Machine-learning estimates, not calculations

{"formula": "polar orthorhombic HfO2", "case": "vacant Hf site beside Lu substituting for Hf", "xc": "surrogate HSE06", "pair binding energy for a Fermi level at the host's own trapped hole's level [eV]": 0.69}